Surrogate-model predictions

## silicon, complex of Sb at a site normally held by Si and the Ag_Si substitutional defect at nearest-neighbour separation
ML-predicted HSE06 results
remark: shallow levels aren't counted
transition level above valence band (0/-1): 0.79 eV

## quartz-type GeO2, nearest-neighbour configuration of one S atom in place of a host O atom and the Fe interstitial
ML-HSE06 results
binding energy associated with S_O(0) + Fe_i(0) → S_O–Fe_i(0): 0.23 eV

## c-In2O3, interstitial F and an interstitial N atom side by side
ML-HSE06 results
complex binding energy, F_i(-1) + N_i(0) → F_i–N_i(-1): 0.33 eV

## α-Al2O3, complex of Li at an Al site and a V_O vacancy
estimated HSE06 results
reaction energy gain for Li_Al(-1) + v_O(+2) → Li_Al–v_O(+1): 1.91 eV

## monoclinic HfO2 (P21/c), nearest-neighbor pair of tin on the hafnium site and substitutional molybdenum on the hafnium sublattice
ML-HSE06 results
remark: shallow levels aren't counted
energy of the 0/-2 transition above the valence band top: 4.49 eV

## litharge-type SnO, one In atom in place of a host Sn atom adjacent to Si occupying one Sn site
ML-predicted HSE06 results
energy gain upon In_Sn(-1) + Si_Sn(0) + h⁺ → In_Sn–Si_Sn(0): 0.14 eV

## 4H-SiC (P63mc), N on the C site paired with an extra, interstitial Be atom
surrogate HSE06 results
remark: shallow levels aren't counted
thermodynamic +1/0 level above the valence band: 3.11 eV

## Si3N4 (P63/m), C_N bound to a nearest-neighbour N vacancy carrying total charge +2, β-phase
ML-r2SCAN results
rate-limiting migration barrier: 4.02 eV